ML-HSE06 gives W5MnIr6 [R3m] a predicted energy band gap of 0.00 eV. ML-HSE06 gives Cu2AlSi2As3Se2 [Imm2] a predicted energy band gap of 0.76 eV. ML-HSE06 predicts that La3Pt2In2As4 [P-3m1] has a predicted energy band gap of 0.00 eV. ML-HSE06 predicts that Bi6Mo2O15 [P21/c] has a predicted energy band gap of 3.37 eV. ML-HSE06 gives C15H13ClO3 [P-1] a predicted energy band gap of 3.67 eV. ML-HSE06 gives CoF3 [P-1] a predicted energy band gap of 3.76 eV. ML-HSE06 predicts that BiAlY2O6 [C2/c] has a predicted energy band gap of 3.79 eV. ML-HSE06 gives AgY(SeO4)2 [I-4] a predicted energy band gap of 3.72 eV. ML-DD-r2SCANH with spin-orbit coupling predicts that K2AuAsS4 [P21/m] has a predicted energy band gap of 2.63 eV. ML-HSE06 predicts that K4Na2Nb9Cl27 [R3] has a predicted energy band gap of 1.54 eV. ML-HSE06 predicts that C18H16FNO [P21] has a predicted energy band gap of 4.07 eV. ML-HSE06 gives MgAl9Ag7Te7S11 [I212121] a predicted energy band gap of 2.38 eV. ML-HSE06 predicts that ordered Hg0.75Cd0.25F2 [Pm-3m] has a predicted energy band gap of 3.07 eV. ML-HSE06 predicts that Bi7GaSi8O28 [C2] has a predicted energy band gap of 4.29 eV. ML-G0W0 with spin-orbit coupling predicts that GaAl2(PO4)3 [C2] has a predicted energy band gap of 9.03 eV. ML-HSE06 predicts that FrRb3AlIn3Se8 [P-1] has a predicted energy band gap of 2.87 eV.